rhombohedral Re₂YBa₄O₁₂ in R3̄m, #166 was studied in ML-r²SCAN, where its spin polarisation of current equals 100 %.
Within ML-r²SCAN, orthorhombic V₆Ag₇ in C222₁, #20 is found to have a spin polarisation of current of 5 %.
Within ML-r²SCAN, hexagonal Ag₂V in P6₃/mmc, #194 is found to have a spin polarisation of current of 6 %.
trigonal Pt₉Sn₂FeTi₃Y₈ in P3̄m1, #164 was studied in ML-r²SCAN, where its spin polarisation of current equals 0 %.
orthorhombic IrY₃ in Pnma, #62 was studied in ML-r²SCAN, where its spin polarisation of current equals 1 %.
monoclinic CrCaSr₃ in Cm, #8 was studied in ML-r²SCAN, where its spin polarisation of current equals 1 %.
Within ML-r²SCAN, trigonal IrRh₃Fe₂ in P3̄m1, #164 is found to have a spin polarisation of current of 14 %.
Hf3Ni12Ru in P4/mmm was studied in ML-r²SCAN, where its spin polarisation of current equals 11 %.
Hf2Ni3PtSi4 in P-4m2 was studied in ML-r²SCAN, where its spin polarisation of current equals 7 %.
CuCoSb in F-43m was studied in ML-r²SCAN, where its spin polarisation of current equals 51 %.
cubic Sb₆CrTe₈ in Fm3̄m, #225 was studied in ML-r²SCAN, where its spin polarisation of current equals 42 %.
monoclinic TiNiKGe₃ in P2₁/m, #11 was studied in ML-r²SCAN, where its spin polarisation of current equals 7 %.
cubic LaV₆Sb in Pm3̄, #200 was studied in ML-r²SCAN, where its spin polarisation of current equals -1 %.
La36Zn2CuSi9 in Imm2 was studied in ML-r²SCAN, where its spin polarisation of current equals 3 %.
hexagonal Co₁₉Nd₅Sb₆ in P6/mmm, #191 was studied in ML-r²SCAN (remark: 4f moments left out), where its spin polarisation of current equals 54 %.
Within ML-r²SCAN, orthorhombic Pt₆Rh₅V in Immm, #71 is found to have a spin polarisation of current of -4 %.